Machine-learning estimates, not calculations

R-3 BiI3(0001) on Fm-3m Cs2TeBr6(111) was studied in ML-predicted r2SCAN+rVV10, where its work of separation (WoS) equals 0.18 J m-2. the interface between V(110) and BaF₂(111) (fluorite type) was studied in ML-predicted r2SCAN+rVV10 (remark: this method failed a lab check: a work of adhesion's change between two substrates), where its interfacial cleavage energy equals 0.84 J m-2. a LiF(100) [Fm3̄m]/Sr₃P₄(100) [Fdd2] junction was studied in ML-predicted r2SCAN+rVV10, where its work of separation (WoS) equals 0.24 J m-2. an Y₄C₅(100) [Pbam]/TaSe₃(101̄) [P2₁/m] junction was studied in ML-predicted r2SCAN+rVV10, where its work of separation (WoS) equals 1.59 J m-2.